Rough figures, taken from calculations and perturbed at random.

The Q_d that approximate DFT (r2SCAN) assigns to Zr migration by the vacancy mechanism in Ti (P63/mmc, hcp, on Ti's site, paired with a vacancy of Ti) is about 2.44 eV.
The approximate hybrid DFT (HSE06) metastable E_CBM - E(+/2+) for the vacancy-gallium pair (V(Zn)–Ga(Zn)) in IGZO (P2/m, ordered arrangement of the alloy atoms) (remark: the host may rearrange around Ga_Zn–v_Zn(+2); a lower state of Ga_Zn–v_Zn(+2) may be missing) is 1.93 eV.
Approximate hybrid DFT (HSE06) puts the 3D migration energy barrier E_m for vacancy-mediated sulfur diffusion on the oxygen sublattice in corundum alumina (R-3c, q = +2) at about 2.3 eV.
Approximate DFT (r2SCAN) | carbon substituted for germanium or silicon at the interface of Si0.5Ge0.5 grown on Si(001) (incorporated dose: 1.69x10^14 at/cm2) (remark: the alloy is an ordered stand-in) | dopant energy at the interface relative to that in bulk Si0.5Ge0.5 | about -0.22 eV
Note on P on Si's site next to interstitial H in zinc-blende SiGe (F-43m, an ordered alloy) (remark: P_Si(+1) can rearrange into a lower defect): pair binding energy (> 0 is attractive) for neutral pair from neutral constituents with approximate hybrid DFT (HSE06) is about 1.4 eV.
With the approximate r2SCAN with HSE06 band edges functional, the φ_Bp for a LaZn4/GaSb(001) Schottky contact (remark: this method failed its lab check) works out to about 0.62 eV.
At the approximate hybrid DFT (HSE06) level, the E(2+/3+) - E_VBM for Nb on Zr's site next to a vacancy of O in monoclinic ZrO2 (P21/c) is about 3.51 eV.
The impurity-vacancy binding energy (positive for attraction) for vacancy-mediated zinc diffusion on the titanium sublattice in hcp titanium (P63/mmc), according to approximate DFT (r2SCAN), is about 0.1 eV.
For the conduction-edge offset (barrier for electrons) for an amorphous B0.8Hf0.2O1.37N0.15/monolayer WSe2 stack (remark: a learned potential made the glass; this method failed its lab check), the approximate r2SCAN with hybrid band edges value is 2.1 eV.
The approximate DFT (r2SCAN) prediction for the E(2−/−) - E_VBM of Au on Si's site next to In on Si's site in diamond cubic Si (Fd-3m) is 1.03 eV.
